Crystal & Method & Remark & Electron barrier [eV] \\
\hline
Ni2Si/H-terminated diamond(111) & ML-r2SCAN with HSE06 band edges & this method failed a lab check & 4.8 \\
PtSn/In2AsP(110) & ML-r2SCAN with HSE06 band edges & this method failed a lab check & 0.0 \\
CuS2/AlGaN2(10-10) & ML-r2SCAN with HSE06 band edges & this method failed a lab check & 2.0 \\
NbIr on AlSb(001) & ML-r2SCAN with HSE06 band edges & this method failed a lab check & 1.0 \\
BeCu/Si(110) & ML-r2SCAN with HSE06 band edges & this method failed a lab check & 0.5 \\
RuSb on AlN(000-1) & ML-r2SCAN with HSE06 band edges & this method failed a lab check & 3.3 \\
ZrSi2 on GaN(0001) & ML-r2SCAN with HSE06 band edges & this method failed a lab check & 0.5 \\
RhBi2/GaAs(001) & ML-r2SCAN with HSE06 band edges & this method failed a lab check & 0.7 \\
Ta3Au/InGaP2(001) & ML-r2SCAN with HSE06 band edges & this method failed a lab check & 0.8 \\
YCu5/Cd2SeTe(110) & ML-r2SCAN with HSE06 band edges & this method failed a lab check & -0.3 \\
Mg3La/AlGaN2(0001) & ML-r2SCAN with HSE06 band edges & this method failed a lab check & 0.9 \\
Ag3In on AlGaN2(0001) & ML-r2SCAN with HSE06 band edges & this method failed a lab check & 1.6 \\
AuCu/CdS(0001) & ML-r2SCAN with HSE06 band edges & this method failed a lab check & 0.5 \\
LaTe on 6H-SiC(000-1) & ML-r2SCAN with HSE06 band edges & this method failed a lab check & 2.4 \\
Pt3Ga/c-BN(110) & ML-r2SCAN with HSE06 band edges & this method failed a lab check & 2.9 \\
ScPd2Ga/InGaAs2(001) & ML-r2SCAN with HSE06 band edges & this method failed a lab check & -0.2 \\
ZrB12 on CdTe(110) & ML-r2SCAN with HSE06 band edges & this method failed a lab check & 0.0 \\
LaPb3/ZnO(0001) & ML-r2SCAN with HSE06 band edges & this method failed a lab check & -0.5 \\
YCu2/c-BN(110) & ML-r2SCAN with HSE06 band edges & this method failed a lab check & 2.5 \\
Ti2Ga/diamond(001) & ML-r2SCAN with HSE06 band edges & this method failed a lab check & 3.7 \\
V2C/InGaP2(001) & ML-r2SCAN with HSE06 band edges & this method failed a lab check & 0.8 \\
VAu2/α-Ga2O3(0001) & ML-r2SCAN with HSE06 band edges & this method failed a lab check & 0.9 \\
Cr3Ga/Ga2AsP(001) & ML-r2SCAN with HSE06 band edges & this method failed a lab check & 1.1 \\
VSi2/AlGaN2(10-10) & ML-r2SCAN with HSE06 band edges & this method failed a lab check & 1.4 \\